Output of a DFT surrogate for materials that may not exist (not first-principles results)

Calculations on lithium titanyl arsenate (LiTiO(AsO4)) (Pnma, No. 62) with ML-r²SCAN yield an optical dielectric constant calculated with r2SCAN of 3.68. With ML-HSE06, we obtain for ScGaPb3C6SeO24 (P4/nmm) an electronic part of the relative permittivity (εel) of 3.19. Calculations on MgBe8Sb6P8 (Cm, No. 8) with ML-r2SCAN and r2SCAN+rVV10 yield an electronic part of the relative permittivity (εel) of 11.1. Calculations on Li2Pm2Lu2O7 (P-1, No. 2) with ML-HSE06 yield an electronic part of the relative permittivity (εel) of 3.69.